Estimated by a model fitted to DFT

surrogate hybrid DFT (HSE06) run on wurtzite ZnO in P63mc, Be on Zn's site next to a vacancy of Zn finished: pair binding energy for (Be_Zn-V_Zn)^-2 formed from Be_Zn^0 + V_Zn^-2 (energy released on pairing) = 0.18 eV
ML-estimated hybrid DFT (HSE06) run on fluorite CaF2, Ti_Ca-V_Ca complex (remark: shallow levels aren't counted) finished: E(−1/−2) - E_VBM = 7.19 eV
estimated hybrid DFT (HSE06) run on 4H-CSi, Li_i-O_i complex finished: pair binding energy for neutral defects (energy released on pairing) = 1.06 eV
ML-estimated DFT (r2SCAN) run on Ga2O3 in No. 12, diffusion of Ga-site La via Ga vacancies, β-phase, q=-3 finished: migration barrier = 2.31 eV